Please note that all values here are machine-learned estimates of the indicated method's results, not actual calculations or measurements. Some random noise has been added.

System: one Ru atom in an interstitial position at the interface between Zn and Si(110) (remark: an idealized interface); functional: ML-r2SCAN; interfacial dopant segregation energy: -1.61 eV.
System: substitutional B at the WNi4/Ge(111) interface (remark: an idealized interface); functional: ML-r2SCAN; best-site segregation energy: about -0.6 eV.
For a system consisting of a defect pair in CeO2 (Fm-3m) with the Sc-on-Ce substitution next to Re at a site normally held by Ce, the ML-HSE06 pair stabilization energy (energy saved by combining two neutral defects into a neutral complex) is 0.8 eV.
Based on ML-r2SCAN, the interfacial segregation energy for Be occupying one Si site where HfN meets SiGe(110) (remark: an idealized interface) is estimated at 0.1 eV.
The table lists the ML-HSE06 binding energy (drop in energy from two distant neutral defects to one neutral pair) for the Li-on-Ge substitution and Fe on a host lattice site side by side in Ge as 0.94 eV.
Turning to the In(101)/NaF(001) (rock salt structure) interface after the addition of an amount of Mg equivalent to 0.33 ML (remark: this method failed a lab check: a work of adhesion's change between two substrates), the ML-r2SCAN+rVV10 work of separation (relaxed, with the impurity staying on whichever surface gives the lower energy) amounts to 0.5 J/m2.
Q: What is the ML-r2SCAN film-substrate work of separation (including relaxation, with the impurity remaining on the surface where it is more stable) for the Tl(0001)-on-W2C(101) (ζ-Fe2N structure) interface carrying 3.1e14 atoms/cm² of O (remark: not checked against measurements)? A: 1.01 J/m2.
For a system consisting of a pair of adjacent defects in zinc-blende CdTe comprising one P atom in place of a host Te atom and vanadium on the Cd sublattice, the ML-HSE06 pair stabilization energy (energy saved by combining two neutral defects into a neutral complex) is about 1.68 eV.
Going by ML-r2SCAN+rVV10, the relaxed work of separation for the Co(0001)/orthorhombic perovskite-type LaScO3(100) interface after the addition of N at a coverage of 1/4 ML (remark: this method failed a lab check: a work of adhesion's change between two substrates) should be 1.2 J/m².
Based on ML-r2SCAN, the dopant segregation energy (positive if the dopant prefers the semiconductor interior to every interface site) for Te at a site normally held by Si where AuGa2 meets SiGe(001) (remark: an idealized interface) is estimated at -1.7 eV.
The ML-r2SCAN number for the dopant segregation energy (positive if the dopant prefers the semiconductor interior to every interface site) of the Sc_i defect at the interface that Ge(111) forms with Gd5Si3 (remark: an idealized interface) is -3.2 eV.
We consider Au(001) bonded to lithium metasilicate-type Li2SiO3(100) with 14.1 F atoms per square nanometre in between (remark: not checked against measurements), for which the ML-r2SCAN interfacial work of separation (both surfaces relaxed, impurity retained by the one that binds it more strongly) is 0.24 J/m2.
Our ML-HSE06 estimate of the binding energy (separated minus paired, all defects neutral) for a pair of adjacent defects in SiGe (F-43m) comprising Li on the Si sublattice and one Ta atom in an interstitial position is 2.3 eV.
